Estimates for ideal, clean interfaces

ML-r²SCAN+rVV10 run on Hf5Te4 (110)/BaAg2 (011) finished: work of separation per unit area = 0.88 J/m2
ML-r²SCAN+rVV10 run on Cr2AlC (0001)/K2HgO2 (110) (remark: this method failed a lab check: work of separation) finished: work of separation per unit area = 2.58 J/m2
ML-r²SCAN+rVV10 run on TaSi2 (10-11)/PtS (101) (remark: this method failed a lab check: work of separation) finished: work of separation per unit area = 2.53 J/m2
ML-r²SCAN+rVV10 run on V3Si (100)/hexagonal CdSe (11-20) (remark: this method failed a lab check: work of separation) finished: work of separation per unit area = 1.93 J/m2
ML-r²SCAN+rVV10 run on SrMg (110)/RbLuSe2 (10-14) (remark: this method failed a lab check: work of separation) finished: work of separation per unit area = 0.5 J/m2
ML-r²SCAN+rVV10 run on AuSn (10-11)/RbCl (100) (remark: this method failed a lab check: work of separation) finished: work of separation per unit area = 0.4 J/m2
ML-r²SCAN+rVV10 run on VN (100)/CuScO2 (11-22) (remark: this method failed a lab check: work of separation) finished: work of separation per unit area = 1.74 J/m2
ML-r²SCAN+rVV10 run on P42/mnm IrO2(110) on P4/mmm CuAu(001) finished: work of separation per unit area = 2.78 J/m2
ML-r²SCAN+rVV10 run on In (001)/KErTe2 (10-14) (remark: this method failed a lab check: work of separation) finished: work of separation per unit area = 0.5 J/m2
ML-r²SCAN+rVV10 run on Ti2GaN (0001)/Rh (111) finished: work of separation per unit area = 6.23 J/m2
ML-r²SCAN+rVV10 run on Cr3C (010)/Ti3Al (0001) finished: work of separation per unit area = 5.36 J/m2
ML-r²SCAN+rVV10 run on AgAlTe2 (110)/Ba2PbO4 (110) finished: work of separation per unit area = 1.19 J/m2